Surrogate-model predictions

Compound & Case & Theory & Migration barrier [eV] \\
\hline
4H-silicon carbide & Ti$_{i}$ diffusion, q = 0 & ML-predicted DFT (r2SCAN) & 2.73 \\